Machine-learning estimates, not calculations

HfSiO4 [I41/amd], nearest-neighbor pair of Ti substituting for Hf and Fe in place of one Hf atom | surrogate HSE06 (remark: shallow levels aren't counted) | energy of the 0/-1 transition above the valence band top 1.47 eV
rutile GeO2, As_Ge substitution next to Na in place of one Ge atom | ML-estimated HSE06 (remark: shallow levels aren't counted) | +2/+1 ionization level above the VBM 0.12 eV
monoclinic ZrO2, extra Na atom between lattice sites directly beside one Nb atom in place of a host Zr atom | ML-predicted HSE06 (remark: shallow levels aren't counted) | location of ε(+2/+1) above the valence band edge 3.57 eV
sapphire (Al2O3), Fe_Al substitution next to a Fe_Al substitution | ML-HSE06 (remark: shallow levels aren't counted) | -1/-2 level, VBM-referenced 4.77 eV
β-Si3N4, substitutional Y on the Si site immediately neighbouring a single B atom replacing Si | ML-HSE06 (remark: shallow levels aren't counted) | transition level above valence band (-1/-2) 2.04 eV
zinc-blende GaAs, Cu at an interstitial site immediately neighbouring the F-on-As substitution | surrogate HSE06 (remark: shallow levels aren't counted) | transition level above valence band (+1/-1) 0.92 eV
C [Fd-3m], Ag at a C site next to Ti on the C site | ML-HSE06 (remark: shallow levels aren't counted) | ε(-1/-2) − E_V 4.43 eV
hexagonal La2O3, complex of Ca at a La site and a Si atom occupying an O site | estimated HSE06 (remark: shallow levels aren't counted) | energy of the +1/-1 transition above the valence band top 3.14 eV
rutile SnO2 [P42/mnm], nearest-neighbor pair of a silicon atom occupying a tin site and indium substituting for tin | surrogate HSE06 (remark: shallow levels aren't counted) | ε(0/-1) above the valence band maximum 1.04 eV
crystalline InGaZnO4, with Ga and Zn ordered in rows, Re atom occupying a Ga site paired with the Zn vacancy | ML-predicted HSE06 (remark: shallow levels aren't counted) | ε(0/-1) − E_V 2.97 eV
monoclinic HfO2, substitutional Be on the Hf site next to In substituting for Hf | surrogate HSE06 (remark: shallow levels aren't counted) | transition level above valence band (+1/0) 0.64 eV
Si2N2O [Cmc21], W_Si substitutional defect as a nearest neighbour of the Li_Si substitutional defect | surrogate HSE06 (remark: shallow levels aren't counted) | E(+1/0) − E_VBM 1.51 eV
wurtzite GaN [P63mc], P_N substitutional defect paired with a single Ba atom replacing Ga at nearest-neighbour distance | ML-predicted HSE06 (remark: shallow levels aren't counted) | ε(0/-1) − E_V 1.47 eV
diamond cubic Si [Fd-3m], Na interstitial beside interstitial Na | ML-estimated HSE06 (remark: shallow levels aren't counted) | (+2/0) level measured from the valence band maximum 0.98 eV
bulk 2H-WSe2, complex of a titanium atom occupying a tungsten site and a lithium interstitial | ML-HSE06 (remark: shallow levels aren't counted) | 0/-1 charge-state transition energy above the VBM 0.26 eV
wurtzite AlN [P63mc], C on Al's site next to Mn on Al's site | surrogate HSE06 (remark: shallow levels aren't counted) | ε(-3/-4) referenced to the valence band edge 5.53 eV